Estimated by a model fitted to DFT

C40 NbGe2(0001)/tetragonal SrGa4(103) | ML-r2SCAN+rVV10 | W_sep 1.98 J/m²